Predictions of a model fitted to DFT for known or invented materials (not calculations).

Ca(001) in contact with rutile-type MgF₂(100) by ML-r2SCAN+rVV10 with HSE06 band edges -> n-type SBH 1.36 eV
Ir(111) in contact with rutile-type ZnF₂(110) by ML-r2SCAN+rVV10 with HSE06 band edges -> n-type SBH 2.04 eV
Tl(0001) in contact with In₂O₃(112̄0) (corundum type) by ML-r2SCAN+rVV10 with HSE06 band edges -> n-type SBH -0.57 eV
Re(0001) in contact with orthorhombic perovskite-type LaInO₃(100) by ML-r2SCAN+rVV10 with HSE06 band edges -> n-type SBH 1.20 eV
Nb(110) in contact with ilmenite-type ZnTiO₃(101̄4) by ML-r2SCAN+rVV10 with HSE06 band edges -> n-type SBH 0.99 eV
Ir(001) in contact with fluorite-type SrF₂(110) by ML-r2SCAN+rVV10 with HSE06 band edges -> n-type SBH 4.50 eV
Pb(111) in contact with In₂O₃(011̄2) (corundum type) by ML-r2SCAN+rVV10 with HSE06 band edges -> n-type SBH -0.23 eV
V(110) in contact with sinoite-type Si₂N₂O(110) by ML-r2SCAN+rVV10 with HSE06 band edges -> n-type SBH 3.51 eV
Rh(111) in contact with bixbyite-type Y₂O₃(110) by ML-r2SCAN+rVV10 with HSE06 band edges -> n-type SBH 2.73 eV
CuAu(101) in contact with K2NiF4-type Sr₂TiO₄(001) by ML-r2SCAN+rVV10 with HSE06 band edges -> n-type SBH 1.23 eV
Pt(111) in contact with wolframite-type InTaO₄(1̄11) by ML-r2SCAN+rVV10 with HSE06 band edges -> n-type SBH 2.63 eV
Co(0001) in contact with rhombohedral perovskite-type LaAlO₃(101̄4) by ML-r2SCAN+rVV10 with HSE06 band edges -> n-type SBH 1.56 eV